## cubic boron nitride (100) on orthorhombic yttrium orthoaluminate (100), coincidence cell 2
ML-r2SCAN+rVV10 with HSE06 band edges results
valence band offset of BN with respect to YAlO3: 2.7 eV

## monoclinic hexaindium heptasulfide (001) on tetragonal tellurium dioxide (100)
ML-r2SCAN+rVV10 with HSE06 band edges results
valence band offset of In6S7 with respect to TeO2: 1.9 eV

## rhombohedral Ba3As2O8 (01-12) on tetragonal Ga2AsP (100) [zincblende (110)]
ML-r2SCAN+rVV10 with HSE06 band edges results
valence band offset of Ba3As2O8 with respect to Ga2AsP: -3.6 eV

## cubic zinc chromite (100) on cubic cuprous oxide (110)
ML-r2SCAN+rVV10 with HSE06 band edges results
valence band offset of ZnCr2O4 with respect to Cu2O: -1.4 eV